A fitted model's guesses (not simulated directly).

* La2PdAgSn4 (space group P-4m2): ML-r2SCAN+rVV10 rms Fermi velocity ⟨v_F²⟩^(1/2) 5.68 ×10⁵ m/s
* ScNi3Al2 (space group P6/mmm): ML-r²SCAN rms Fermi velocity ⟨v_F²⟩^(1/2) 5.21 ×10⁵ m/s
* SrPd2AgSn (space group P3): ML-r²SCAN rms Fermi velocity ⟨v_F²⟩^(1/2) 6.25 ×10⁵ m/s
* Ni3AgSn5 (space group P6/mmm): ML-r²SCAN rms Fermi velocity ⟨v_F²⟩^(1/2) 7.28 ×10⁵ m/s
* YNiZn2 (space group Cmmm): ML-r²SCAN rms Fermi velocity ⟨v_F²⟩^(1/2) 5.47 ×10⁵ m/s
* AlNi11Pt7 (space group C2/m): ML-r²SCAN rms Fermi velocity ⟨v_F²⟩^(1/2) 3.13 ×10⁵ m/s
* Mn2Ir13 (space group P-1): ML-r²SCAN rms Fermi velocity ⟨v_F²⟩^(1/2) 2.84 ×10⁵ m/s
* CoNi5Rh2 (space group Amm2): ML-r²SCAN rms Fermi velocity ⟨v_F²⟩^(1/2) 3.41 ×10⁵ m/s
* LaCu2SnSb (space group P4/nmm): ML-r²SCAN rms Fermi velocity ⟨v_F²⟩^(1/2) 6.28 ×10⁵ m/s
* SrLa3Fe (space group Pm-3m): ML-r²SCAN rms Fermi velocity ⟨v_F²⟩^(1/2) 3.21 ×10⁵ m/s
* Ba5In (space group P4/mmm): ML-r²SCAN rms Fermi velocity ⟨v_F²⟩^(1/2) 3.19 ×10⁵ m/s
* Sc3MgGa12 (space group P4/mmm): ML-r²SCAN rms Fermi velocity ⟨v_F²⟩^(1/2) 8.1 ×10⁵ m/s
* Cr2MnPt9 (space group P4/mmm): ML-r²SCAN rms Fermi velocity ⟨v_F²⟩^(1/2) 3.36 ×10⁵ m/s
* CrRh6Ge (space group P4/mmm): ML-r²SCAN rms Fermi velocity ⟨v_F²⟩^(1/2) 3.65 ×10⁵ m/s
* Y4Ni3As (space group Pmm2): ML-r²SCAN rms Fermi velocity ⟨v_F²⟩^(1/2) 3.05 ×10⁵ m/s
* RhIrZnAl (space group F-43m): ML-r²SCAN rms Fermi velocity ⟨v_F²⟩^(1/2) 9.7 ×10⁵ m/s
* La2Y8SbTe5As4 (space group Cmcm): ML-r2SCAN+rVV10 rms Fermi velocity ⟨v_F²⟩^(1/2) 4.78 ×10⁵ m/s
* TiCuIn (space group R3m): ML-r²SCAN rms Fermi velocity ⟨v_F²⟩^(1/2) 2.61 ×10⁵ m/s
* HfAl2Si (space group Amm2): ML-r²SCAN rms Fermi velocity ⟨v_F²⟩^(1/2) 6.60 ×10⁵ m/s
* YbRhSn (space group P-62m): ML-r²SCAN rms Fermi velocity ⟨v_F²⟩^(1/2) 2.29 ×10⁵ m/s
* Zn2Pt3P (space group P-3): ML-r²SCAN rms Fermi velocity ⟨v_F²⟩^(1/2) 5.20 ×10⁵ m/s
* BaNi4Ga6 (space group P-6m2): ML-r²SCAN rms Fermi velocity ⟨v_F²⟩^(1/2) 5.56 ×10⁵ m/s
* MgFeNiAs2 (space group I-4m2): ML-r²SCAN rms Fermi velocity ⟨v_F²⟩^(1/2) 2.95 ×10⁵ m/s
* DyLuPu2ZnGa6 (space group I4/mmm): ML-r²SCAN rms Fermi velocity ⟨v_F²⟩^(1/2) 2.40 ×10⁵ m/s